ML estimates for real and hypothetical materials.

With ML-r2SCAN, we obtain for Na7O2(PO4) in Cm, no. 8 a clamped-ion dielectric permittivity ε(∞) of 2.44.
Calculations on scheelite-type UGeO4 with ML-HSE06 yield a clamped-ion dielectric permittivity ε(∞) of 4.40.
With ML-r2SCAN, we obtain for monoclinic lanthanum vanadate a clamped-ion dielectric permittivity ε(∞) of 4.21.
With ML-r2SCAN0, we obtain for YTaBi2S2O5 in C2/m, no. 12 a clamped-ion dielectric permittivity ε(∞) of 6.44.
Calculations on SrCr(PO4)2 in C2/m, no. 12 with ML-r2SCAN+U yield a clamped-ion dielectric permittivity ε(∞) of 4.16.
With ML-r2SCAN, we obtain for Ba4V2O4(Se2O5)(SeO3)4 in Fdd2 an electronic contribution to the dielectric constant from r2SCAN of 3.39.
Calculations on Ca2LuBiO6 in P21/c, no. 14 with ML-HSE06 yield a clamped-ion dielectric permittivity ε(∞) of 4.06.
Calculations on La2TeS2 in P21/c, no. 14 with ML-r2SCAN yield a clamped-ion dielectric permittivity ε(∞) of 7.53.
With ML-r2SCAN and r2SCAN+rVV10, we obtain for Sc2Tl21FeAs7S25 in P31 a clamped-ion dielectric permittivity ε(∞) of 8.3.
Calculations on Sr6ZrCu6Te6Se5 in P2, no. 3 with ML-r2SCAN and PBEsol+U yield a clamped-ion dielectric permittivity ε(∞) of 8.6.
With ML-r2SCANh, we obtain for yttrium metaphosphate in Cc, no. 9 a clamped-ion dielectric permittivity ε(∞) of 2.36.
With ML-r2SCAN+U and HSE06, we obtain for Sr3MgMnO6 in R-3c, no. 167 a clamped-ion dielectric permittivity ε(∞) of 3.96.
With ML-r2SCAN, we obtain for phosphorus oxynitride in Cmcm, no. 63 a clamped-ion dielectric permittivity ε(∞) of 3.44.
With ML-r2SCAN, we obtain for Cs2Ge2Te5 in Cm an electronic contribution to the dielectric constant from r2SCAN of 6.44.
With ML-HSE06, we obtain for Y2ZrSnO7 in Pcca a clamped-ion dielectric permittivity ε(∞) of 4.01.
Calculations on LaMnF6 in P21/c, no. 14 with ML-r2SCAN+U and HSE06 yield a clamped-ion dielectric permittivity ε(∞) of 2.42.